ML estimates for possibly hypothetical materials (not calculations):

1. Al0.6875Ga0.3125As0.1875P0.8125/GaAsP (P fraction 0.4375) interface, pseudomorphic on GaP(001): ML-HSE06 with spin–orbit coupling (remark: this method failed a lab check) valence band step from the second layer to the first layer -0.68 eV
2. In0.125Ga0.875As0.125P0.875/Ge interface, pseudomorphic on GaAs(110): ML-HSE06 with spin–orbit coupling (remark: this method failed a lab check) conduction band step from the first layer to the second layer -0.22 eV
3. LaTaO4 (space group I41/a), interstitial La, in the growth that favours it most: ML-r²SCAN with HSE06 band edges (remark: further charges may be stable) E_form (E_F at midgap) 3.24 eV
4. Ba(BrO3)2·H2O (space group C2/c, #15): ML-HSE06 predicted energy gap 6.10 eV